Ag2CdSnTe3Se in Cm, temperature: 300 K
functional: ML-r2SCAN+rVV10
isochoric volumetric heat capacity: 1.26 MJ/(m³ K)

Cd5Te4S in R3m, at 300 K
functional: ML-r2SCAN+rVV10
isochoric volumetric heat capacity: 1.23 MJ/(m³ K)

La2H10C8S4O3 in P-1, temperature: 300 K
functional: ML-r2SCAN+U+rVV10
isochoric volumetric heat capacity: 1.70 MJ/(m³ K)

Mg3CrN4 in C2/m, at 300 K
functional: ML-r2SCAN
isochoric volumetric heat capacity: 2.66 MJ/(m³ K)

ordered AgTe0.5Se0.5S in Cmc21, temperature: 300 K
functional: ML-r2SCAN+rVV10
isochoric volumetric heat capacity: 1.55 MJ/(m³ K)

Ce2NbRuO8 in Pm, temperature: 300 K
functional: ML-r2SCAN
isochoric volumetric heat capacity: 2.64 MJ/(m³ K)

SrB4O6F2 in P-1, temperature: 300 K
functional: ML-r2SCAN
isochoric volumetric heat capacity: 1.97 MJ/(m³ K)

NaMgCrF6 in P-31c, temperature: 300 K
functional: ML-r2SCAN+U
isochoric volumetric heat capacity: 2.72 MJ/(m³ K)

CaYAgS3 in P21/m, at 300 K
functional: ML-r2SCAN+rVV10
isochoric volumetric heat capacity: 1.73 MJ/(m³ K)

FrCs6Rb3As7Au11 in Pc, temperature: 300 K
functional: ML-r2SCAN+rVV10
isochoric volumetric heat capacity: 1.26 MJ/(m³ K)

GdY2Sc2InO12 in C2, temperature: 300 K
functional: ML-r2SCAN+U
isochoric volumetric heat capacity: 2.66 MJ/(m³ K)

BiNa2ReO6 in Fm-3m, temperature: 300 K
functional: ML-r2SCAN
isochoric volumetric heat capacity: 2.49 MJ/(m³ K)

BaAu2GeH4 in I222, temperature: 300 K
functional: ML-r2SCAN+rVV10
isochoric volumetric heat capacity: 1.76 MJ/(m³ K)

Sb2SiS5 in C2/c, temperature: 300 K
functional: ML-r2SCAN+rVV10
isochoric volumetric heat capacity: 1.44 MJ/(m³ K)

MnTe2O8 in P-1, temperature: 300 K
functional: ML-r2SCAN+U+rVV10
isochoric volumetric heat capacity: 2.46 MJ/(m³ K)

MnTiSnO6 in P42nm, temperature: 300 K
functional: ML-r2SCAN+U
isochoric volumetric heat capacity: 2.85 MJ/(m³ K)

TlLaSe2 in R-3m, temperature: 300 K
functional: ML-r2SCAN+rVV10
isochoric volumetric heat capacity: 1.28 MJ/(m³ K)

Cs2Hf(IO3)6 in R-3, at 300 K
functional: ML-r2SCAN
isochoric volumetric heat capacity: 1.84 MJ/(m³ K)

Ba3In2B4F20 in P1, temperature: 300 K
functional: ML-r2SCAN
isochoric volumetric heat capacity: 2.09 MJ/(m³ K)

Mg2WH8 in I-42m, temperature: 300 K
functional: ML-r2SCAN
isochoric volumetric heat capacity: 2.10 MJ/(m³ K)

MnZrS3 in C2/m, at 300 K
functional: ML-r2SCAN
isochoric volumetric heat capacity: 1.81 MJ/(m³ K)

GeTeS2 in P21/m, at 300 K
functional: ML-r2SCAN+rVV10
isochoric volumetric heat capacity: 1.45 MJ/(m³ K)

YMg2O5 in Pbam, temperature: 300 K
functional: ML-r2SCAN+U
isochoric volumetric heat capacity: 2.87 MJ/(m³ K)

BaCaGaF7 in P2/c, at 300 K
functional: ML-r2SCAN
isochoric volumetric heat capacity: 2.56 MJ/(m³ K)